Surrogate-model predictions

SiC (F-43m), interstitial tantalum diffusion, 3C, charge 0 by surrogate r2SCAN -> migration energy 1.53 eV
monoclinic HfO2, In_Hf-Cr_i pair by estimated HSE06 -> energy gain upon In_Hf(-1) + Cr_i(+4) → In_Hf–Cr_i(+3) 1.4 eV
θ-Al2O3, Be on Al's site next to interstitial H by estimated HSE06 (remark: shallow levels aren't counted) -> depth of the +1/0 level below the CBM 6.31 eV